Estimated by a model fitted to DFT

We ran surrogate r²SCAN+rVV10 on Cmc21 Ag5SbS4(010) on R-3m Ca2PI(0001) and found that its work of separation is 0.37 J/m². We ran surrogate r²SCAN+rVV10 on cubic MgAu(111) on cubic Co2MnGa(110) and found that its work of separation is 2.45 J/m². We ran surrogate r²SCAN+rVV10 on orthorhombic Ag2GeS3(110) on cubic TbNiSb(110) and found that its work of separation is 1.6 J/m². We ran surrogate r²SCAN+rVV10 on R-3m Sb(01-15) on I4/mmm CsAuCl3(112) (remark: this method failed a lab check: work of separation) and found that its work of separation is 0.32 J/m². We ran surrogate r²SCAN+rVV10 on orthorhombic CaAg(001) on cubic CdS(100) (remark: this method failed a lab check: work of separation) and found that its work of separation is 1.66 J/m². We ran surrogate r²SCAN+rVV10 on TaN(11-20) (P-62m) on tetragonal Sn(110) and found that its work of separation is 1.18 J/m². We ran surrogate r²SCAN+rVV10 on face-centered cubic Pd(110) on antifluorite Rh2P(100) and found that its work of separation is 3.68 J/m². When Pt(001) deposited on Ni2B(112) is calculated with surrogate r²SCAN+rVV10 (remark: this method has passed no lab check, and failed one on pairs that react), the work of separation is 4.27 J/m². We ran surrogate r²SCAN+rVV10 on hexagonal BN(0001) on matlockite-type BaHCl(001) and found that its work of separation is 0.25 J/m². We ran surrogate r²SCAN+rVV10 on bcc Cs(110) on hexagonal BN(0001) (remark: this method failed a lab check: work of separation) and found that its work of separation is 0.26 J/m². We ran surrogate r²SCAN+rVV10 on hexagonal Co(10-10) on orthorhombic InI(111) (remark: this method failed a lab check: work of separation) and found that its work of separation is 1.27 J/m². We ran surrogate r²SCAN+rVV10 on Ag(111) deposited on YSi(010) (remark: this method has passed no lab check, and failed one on pairs that react) and found that its work of separation is 1.82 J/m². We ran surrogate r²SCAN+rVV10 on tetragonal Fe2B(211) on hexagonal Tc(0001) and found that its work of separation is 5.05 J/m². We ran surrogate r²SCAN+rVV10 on tetragonal CaHCl(001) on hexagonal GaN(10-10) and found that its work of separation is 0.31 J/m². When I4/mcm Ta2Ni(101) on Pm-3m FeCo(110) is calculated with surrogate r²SCAN+rVV10, the work of separation is 5.02 J/m². We ran surrogate r²SCAN+rVV10 on body-centered cubic Nb(100) on cubic BAs(110) (remark: this method failed a lab check: work of separation) and found that its work of separation is 3.15 J/m². When Ti(0001) deposited on Ta2O5(110) is calculated with surrogate r²SCAN+rVV10 (remark: this method failed a lab check: a work of adhesion's change between two substrates), the work of separation is 3.05 J/m². When cubic BaNbO3(110) on monoclinic TaAs2(20-1) is calculated with surrogate r²SCAN+rVV10, the work of separation is 1.2 J/m². When tetragonal BaHI(001) on orthorhombic Ba2ZnAs2(010) is calculated with surrogate r²SCAN+rVV10, the work of separation is 0.31 J/m². We ran surrogate r²SCAN+rVV10 on hexagonal Hf(10-11) on α-CaF2(110) (remark: this method failed a lab check: work of separation) and found that its work of separation is 0.97 J/m². We ran surrogate r²SCAN+rVV10 on tetragonal Nb4O5(101) on tetragonal VNi3(112) and found that its work of separation is 2.66 J/m². When P-6m2 TaN(10-11) on I4/mcm Ta2Ni(110) is calculated with surrogate r²SCAN+rVV10, the work of separation is 4.71 J/m². We ran surrogate r²SCAN+rVV10 on Pm-3m TiRu(111) on P63/mmc VP(10-10) and found that its work of separation is 3.88 J/m². When hexagonal Nb3Te4(10-10) on tetragonal AgYTe2(001) is calculated with surrogate r²SCAN+rVV10 (remark: this method failed a lab check: work of separation), the work of separation is 0.68 J/m².